Properties predicted by machine learning for possibly hypothetical materials (not simulated directly):

Calculations on V_O× in La2Ti3O9 [P21] (O-rich) with ML-DFT-r2SCAN yield a defect formation enthalpy ΔH_f of 5.10 eV. Calculations on Na_Ba in BaMg2As2 [P-3m1] (in the growth that favours it most) with ML-r2SCAN+rVV10 with HSE06 band edges (remark: further charges may be stable) yield a defect formation enthalpy with the Fermi energy at midgap of 0.12 eV. With ML-r2SCAN+rVV10, we obtain for a-Se0.67S0.24Sb0.09 (remark: a learned potential made the glass) a ρ of 3.93 g cm⁻³. With ML-DFT-r2SCAN, we obtain for CrSnO2 [R-3m] a G of 67 GPa.